(100) Li2Sr2(SO4)3 surface (space group P213)
functional: ML-r2SCAN
ionization potential (IP): 6.88 eV

(10-1) ErAsO4 surface (space group P21/c)
functional: ML-r2SCAN
remark: 4f levels left out
ionization potential (IP): 7.85 eV

(10-14) NaAcS2 surface (space group R-3m)
functional: ML-r²SCAN+rVV10
ionization potential (IP): 4.96 eV

Na(H3PO4)(HSO4) (space group P21), (100) surface plane
functional: ML-r²SCAN+rVV10
ionization potential (IP): 7.72 eV

(11-20) ZnAlAsTe surface (space group P3m1)
functional: ML-r2SCAN
ionization potential (IP): 5.45 eV

(001) Ag2MgSnS4 surface (space group I-42m)
functional: ML-r2SCAN
ionization potential (IP): 5.53 eV

(102) PoCO4 surface (space group P21)
functional: ML-r2SCAN
ionization potential (IP): 6.93 eV

(0001) TiV3O6 surface (space group P6322)
functional: ML-r2SCAN
ionization potential (IP): 3.36 eV

(10-11) SrZn2Cl6 surface (space group P-31m)
functional: ML-r2SCAN
ionization potential (IP): 7.62 eV

(10-11) SrY2Mg4Cr4Te4S10 surface (space group R-3m)
functional: ML-r2SCAN
ionization potential (IP): 4.85 eV

(101) Hf7Ni4Bi4TeO30 surface (space group P4/nmm)
functional: ML-r2SCAN
ionization potential (IP): 5.74 eV

(CO2)3(Br2) (space group R-3c), (02-21) surface plane
functional: ML-r2SCAN
ionization potential (IP): 7.16 eV